Estimates for ideal, clean interfaces

Fd-3m YPt2(100) on top of Fd-3m LaNi2(100) by estimated r²SCAN+rVV10 => work of separation W_sep 3.68 J m-2
R-3m PdCoO2(0001) on top of P6_3/mmc holmium(0001) by estimated r²SCAN+rVV10 => work of separation W_sep 6.14 J m-2
Fm-3m silver(100) on top of I4/mcm ditantalum boride (101) by estimated r²SCAN+rVV10 => work of separation W_sep 2.95 J m-2
P63/mmc ScTe(10-13) on P4/mmm CuAu(110) by estimated r²SCAN+rVV10 => work of separation W_sep 2.11 J m-2
Im-3m niobium(110) on top of P6_3/mmc CaIn2P2(0001) by estimated r²SCAN+rVV10 (remark: this method failed a lab check: work of separation) => work of separation W_sep 2.42 J m-2
I4/mcm Zr2Ni(110) on top of P4_2/mnm dititanium nitride (210) by estimated r²SCAN+rVV10 => work of separation W_sep 3.61 J m-2
I41/amd Mo2N(001) on Fm-3m Rh(110) by estimated r²SCAN+rVV10 => work of separation W_sep 4.02 J m-2
Pm-3m BaNbO3(100) on top of P6_3/mmc PtSn(10-10) by estimated r²SCAN+rVV10 => work of separation W_sep 1.33 J m-2
Pm-3m RuAl(111) on P63/mmc TaS2(0001) by estimated r²SCAN+rVV10 => work of separation W_sep 2.23 J m-2
Cmcm SrSn(010) on top of C2/m Nb2Se(001) by estimated r²SCAN+rVV10 => work of separation W_sep 0.86 J m-2
P42/mnm IrO2(110) on P6/mmm TiB2(10-12) by estimated r²SCAN+rVV10 => work of separation W_sep 5.57 J m-2
Fd-3m carbon(100) on top of C2/m yttrium disilicate (110) by estimated r²SCAN+rVV10 => work of separation W_sep 1.14 J m-2